# Values estimated by a neural network for known or invented materials (not calculations)

| compound | symmetry | functional | remark | estimated band gap [eV] |
|---|---|---|---|---|
| Co4As3S5 | R3 | ML-hybrid DFT (HSE06) | - | 0.00 |
| TlBa₁₀K₅Sb₆ | R-3c, no. 167 | ML-hybrid DFT (HSE06) | - | 0.48 |
| ZnCrSnF6 | Cc | ML-GW (G0W0@r²SCAN) | - | 4.54 |
| Bi₂ScO₄I | P4/mmm, no. 123 | ML-hybrid DFT (HSE06) | - | 2.19 |
| CaGaSi4N7 | P63mc | ML-hybrid DFT (HSE06) | - | 4.55 |
| SiAs₃ | R-3m, no. 166 | ML-hybrid DFT (HSE06) | - | 0.32 |
| Fe₃Tl₄Ti₂Ge₃S₁₂ | P-1, no. 2 | an ML model of an optimally tuned hybrid with spin-orbit coupling | - | 1.70 |
| TiMnSe₄ | P2/m, no. 10 | ML-hybrid DFT (HSE06) | - | 0.00 |
| Ga4As9P3N24 | P4/m | ML-GW (G0W0@r²SCAN) | - | 3.78 |
| Mn3ClF5 | P212121 | ML-hybrid DFT (HSE06) | - | 4.72 |
| MnBaO₆P | Pbcn, no. 60 | ML-hybrid DFT (HSE06) | - | 2.12 |
| Cu₆ZrRb₂O₁₀ | P1, no. 1 | ML-hybrid DFT (HSE06) | - | 1.62 |
| CuCdSr₂O₆ | I4/m, no. 87 | ML-hybrid DFT (HSE06) | - | 0.14 |
| ZrPdBa₂O₅ | P4/mmm, no. 123 | ML-hybrid DFT (HSE06) | - | 2.81 |
| Sb2TiGeO6 | R3 | ML-hybrid DFT (HSE06) | - | 2.54 |
| Tb4Fe2O9 | P21/c | ML-hybrid DFT (HSE06) | 4f levels left out | 4.09 |